Estimates, from a fitted model

ML-estimated band gap [electron volts]
RbBi3Se4.6Te0.4: 0.37
Fe0.9Zn0.1Te2: 0.31
Mo0.99Re0.01Se2: 1.4
Sm0.25Y0.75ScO3: 5.7
Rb0.03K0.97AlTe2: 2.6
MgAg2S4Ge: 2.7
Ba0.07Sr1.93ZnWO6: 3.7
C8Cl4O2Ti: 2.3
CdSeO4: 4.1
Zr2PtSe6: 0.8
Sb0.17Ce0.83SeBr (No. 62): 1.9
KAl0.42Te1.58O6: 2.4
Mo0.3W0.7O2: 0.9
InRb2KAsF11: 6.5
In3NaAs2S10: 2.4
MgH2S0.25W0.75O5: 4.6
Cs0.42Rb0.58IO4: 3.6
KNb0.57Ta0.43O3 (No. 38): 3.3
Na0.95Rb0.05F: 10.8
NaTmTe3: 0.66
CuVNaO4: 2.0
K2SnAs1.98P0.02S6: 1.9
Fe2.46Al0.29Au0.6O3.4: 1.3
Ag3Na2LiSeO6: 2.5
BaPrGe2Te6: 0.74
GdScBa2S5: 2.5
Sr3Cu2(IO2)2: 1.7
Sn0.85Mo0.15S2: 1.7
LiZn0.9Hg0.1PS4: 3.2
Mg2SiS6: 3.4
MnGa1.94Fe0.06O4: 3.4
SmAsO3 (No. 62): 3.6